Within ML-r2SCAN meta-GGA, LiO$_8$Ru$_2$Sr (C2/m) is found to have an E$_f$ of -1.47 eV per atom.
The zinc interstitial (Zn$_\text{i}$) in Mg$_3$O$_4$Sr (Cmmm) (growth conditions most conducive to defect formation) was studied in ML-r2SCAN with HSE06 band edges (remark: further charges may be stable), where its defect formation energy with E$_F$ halfway between the VBM and CBM equals 2.95 eV.
Al$_{32}$BiP$_{16}$Sb$_{15}$ (I$\bar{4}$) was studied in ML-HSEsol, where its estimated bandgap energy equals 1.50 eV.
Pm-3m KMgF3(100) on F-43m InP(110) was studied in ML-r2SCAN+rVV10 with HSE06 band edges, where its valence-band offset (film minus the substrate) equals -4.35 eV.